Estimates, from a fitted model

Columns: ML-estimated index n; ML-estimated band gap [eV]; ML-estimated total thermal conductivity [W m⁻¹ K⁻¹]
K6S2ClO8F (Fm-3m) | 1.47 6.74 1.0
Cs2Zn2(SeO4)3 | 1.64 4.57 1.3
Ba1.4654Eu0.2586H2.447Cl | 1.99 2.24 1.6
BiSeBrO3 | 2.22 3.05 0.9
CeLu0.04Yb0.96O3 (Pnma) | 2.05 3.53 2.8
Li2CaS2O8 | 1.54 8.14 1.7
Mg5P8 | 3.18 1.80 4.1
KNdGeO4 | 1.80 5.25 2.4
AgInO8Te2 | 2.00 2.54 3.9
Ca2CO3Cl2 | 1.64 6.29 2.3
InCl3H12O6 (R-3c) | 1.57 5.26 1.4
KCsAlCoF7 | 1.42 4.70 1.6
Nd2Zr2Se7 | 3.43 0.86 0.9
K3LaZn3BP5 | 2.82 1.49 1.7
CsRh2F7 | 1.84 2.42 1.8
Na3BaC2IO6 | 1.63 4.79 1.1